Machine-learning estimates, not calculations

CuPd(110) on Mo5Si3(101) (W5Si3 structure); ML-r²SCAN+rVV10 (remark: this method has passed no lab check, and failed one on pairs that react); W<sub>sep</sub>: 3.76 J/m2